Estimates, from a fitted model

# ML-estimated heat of formation [eV/atom]; ML-estimated coefficient of thermal expansion [10⁻⁶/K]
Sc₂NbCuAu | -0.40 11.9
NbInSeI₆ | -0.57 26.2
Sb₂.₅₉As₁.₄₁ | -0.04 12.7
silicon mononitride | -1.19 6.4
CsScI₄ | -1.56 31.6
LaEuO3 | -3.62 9.3
Ag₅Co₂ | 0.21 18.4
Cs₂NaAsBr₆ | -1.39 37.0
NiAu₂ | 0.03 14.1
Ca3La5AlO12 | -3.60 11.0
KPb₁₃ | -0.07 27.5
molybdenum trisulfide | -0.64 14.1
EuZn₄ | -0.30 20.1
Mn₀.₃₃V₂.₆₇N₁.₉₅ | -0.99 9.0
ScHf₃ | -0.09 7.4
CsRb4AlTe2Br16 | -1.26 40.2
AuF | -0.55 15.7
Nb₀.₄₂Mo₀.₅₈ | -0.12 6.4
iron(III) iodide | -0.30 28.2
Sr₂BiP₃O₁₁ | -2.68 12.6
hafnium monoxide | -2.80 7.5
AlSi | 0.00 10.0
Tm₂Sn₂S₇ | -1.33 11.7
Na3Ag3As4O13 | -1.41 17.3
ZrMnO₄ | -2.83 6.3
Y₄GeBiTe₇Ag₃ | -0.95 13.8
Mg₅Pb₃ | -0.14 20.3
RhCu | 0.03 11.5
N₁₅Si₄ | -0.02 17.5
Eu3Dy2Fe6Zn4 | -0.15 15.1
Sr₂PCl | -1.91 22.1